Values estimated by a neural network for materials that may not exist (not simulated directly)

Calculations on tetragonal Au2 Ni1 Sc3 (P4/mmm, no. 123) with ML-DFT (r2SCAN) yield a mean sound speed of 2.38 km/s.